Task: estimate the ML-r2SCAN+rVV10 result for MgNb2Sb4I8 [P-3m1].
Answer: shear modulus 11.0 GPa

Q: What does ML-PBEsol give for rhombohedral Ta$_2$VC$_2$ [R$\bar{3}$m, #166]?
A: The shear modulus is 165 GPa.

Task: estimate the ML-r2SCAN result for monoclinic Sc$_3$TeSe [P2$_1$/m, #11].
Answer: shear modulus 35.4 GPa

Task: estimate the ML-r2SCAN result for KBaF3 [R3c].
Answer: shear modulus 11.6 GPa

Q: What does ML-r2SCAN+rVV10 give for GaSn12Se24 [R-3]?
A: The shear modulus is 16.2 GPa.

Q: What does ML-r2SCAN give for monoclinic LiCu$_3$Sn$_2$O$_6$ [C2/m, #12]?
A: The shear modulus is 42.4 GPa.

Task: estimate the ML-r2SCAN result for hexagonal Ca$_6$V$_3$Pd$_2$O$_{17}$ [P6$_3$/m, #176].
Answer: shear modulus 38.5 GPa

Q: What does ML-PBEsol give for tetragonal VNiRh$_4$Ga$_2$ [P4/mmm, #123]?
A: The shear modulus is 84 GPa.

Q: What does ML-r2SCAN+rVV10 give for rhombohedral KCd$_4$N$_2$P [R$\bar{3}$m, #166]?
A: The shear modulus is 26.7 GPa.

Q: What does ML-r2SCAN give for orthorhombic Pd$_3$BiSb$_2$ [Cmcm, #63]?
A: The shear modulus is 27.5 GPa.

Q: What does ML-r2SCAN+rVV10 give for BaZn3N2 [R-3m]?
A: The shear modulus is 33.9 GPa.

Q: What does ML-r2SCAN give for tetragonal BaPt$_4$Ge$_2$ [P4$_2$/mnm, #136]?
A: The shear modulus is 41.5 GPa.

Q: What does ML-r2SCAN+rVV10 give for monoclinic GdSiSe$_3$ [P2$_1$/c, #14]?
A: The shear modulus is 26.0 GPa.

Task: estimate the ML-PBEsol result for hexagonal Ni$_2$VSb [P6$_3$/mmc, #194].
Answer: shear modulus 57 GPa

Task: estimate the ML-r2SCAN result for tetragonal Nb$_3$FeIr$_2$ [P4/mmm, #123].
Answer: shear modulus 72 GPa

Q: What does ML-r2SCAN+rVV10 give for rhombohedral Y$_2$Cu$_3$Pt [R3m, #160]?
A: The shear modulus is 33.0 GPa.

Task: estimate the ML-r2SCAN result for monoclinic Cu$_2$ZnCoTe$_3$Se [Cm, #8].
Answer: shear modulus 19.0 GPa

Q: What does ML-r2SCAN give for cubic Y$_3$Rh$_2$Zn$_4$ [F$\bar{4}$3m, #216]?
A: The shear modulus is 30.8 GPa.

Q: What does ML-r2SCAN give for HoCu6O8Cl [Fm-3m]?
A: The shear modulus is 58 GPa.

Task: estimate the ML-r2SCAN result for CeRu12P6 [R-3m].
Answer: shear modulus 94 GPa

Q: What does ML-PBEsol give for cubic Cu$_3$O$_4$ [Fd$\bar{3}$m, #227]?
A: The shear modulus is 48.8 GPa.

Task: estimate the ML-r2SCAN result for tetragonal KIrGe [P4/nmm, #129].
Answer: shear modulus 18.2 GPa

Task: estimate the ML-r2SCAN result for Zr5Os4Ru [I4cm].
Answer: shear modulus 101 GPa

Task: estimate the ML-r2SCAN result for trigonal BiInRuO$_6$ [P$\bar{3}$1c, #163].
Answer: shear modulus 58 GPa